Surrogate-model predictions for possibly hypothetical materials

ML-HSE06 run on Zn2SeS (P3m1), N on Se's site (remark: further charges may be stable) finished: trap level E_t − E_v (0/1-) = 0.1 eV
ML-r2SCAN with HSE06 band edges run on anti-bixbyite Mg3N2, lithium substitutional on magnesium (LiMg) (remark: further charges may be stable) finished: trap level E_t − E_v (0/1-) = 0.8 eV
ML-HSE06 run on ordered In0.5Al0.5P (P-4m2, no. 115), phosphorus-on-aluminum antisite (PAl) (remark: further charges may be stable) finished: trap level E_t − E_v (0/1-) = 2.0 eV
ML-DD-RSH-CAM run on BaAsSe3 (P21/c, no. 14), vanadium substitutional on selenium (remark: further charges may be stable) finished: trap level E_t − E_v (0/1-) = 1.9 eV
ML-HSE06 run on InGaAlSb3 (Imm2), C on Sb's site (remark: further charges may be stable) finished: trap level E_t − E_v (0/1-) = 0.0 eV
ML-HSE06 run on Sr3Al3Ge2SbO14 (P321), Sn on Sb's site (remark: further charges may be stable) finished: trap level E_t − E_v (0/1-) = 1.1 eV
ML-HSE06 run on Mg3SiPN5 (P212121), Ge on P's site (remark: further charges may be stable) finished: trap level E_t − E_v (0/1-) = 0.8 eV
ML-HSE06 run on Na3NbS4 (P-43m), S vacancy (remark: further charges may be stable) finished: trap level E_t − E_v (0/1-) = 3.9 eV
ML-HSE06 run on NbReTe4 (Pmma), Re vacancy (remark: further charges may be stable) finished: trap level E_t − E_v (0/1-) = 0.5 eV
ML-HSE06 run on Mg2GeO4 (Pnma), interstitial Ge (remark: further charges may be stable) finished: trap level E_t − E_v (0/1-) = 4.9 eV
ML-r2SCAN+rVV10 with HSE06 band edges run on SiS2 (Ibam), P on Si's site (remark: further charges may be stable) finished: trap level E_t − E_v (0/1-) = 2.4 eV
ML-r2SCAN with HSE06 band edges run on Y2W3O12 (Pbcn, no. 60), rhenium substitutional on yttrium (ReY) (remark: further charges may be stable) finished: trap level E_t − E_v (0/1-) = 5.2 eV